formula & space group & case & method & remark & result \\
\hline
Ba3PbTiO7 & I4mm & (100) surface & ML-r²SCAN & - & γ_surf 0.88 J/m2 \\
CdZnS2 & P-4m2 & - & ML-r²SCAN & - & static k value 9.0 \\
Ta (110) [Im-3m]/K2Te (110) [Fm-3m] & - & - & ML-r2SCAN+rVV10 & this method failed a lab check & work of separation W_sep 1.01 J/m2 \\
Ce2N5W3 & C2, #5 & - & ML-r²SCAN & - & K0 229 GPa \\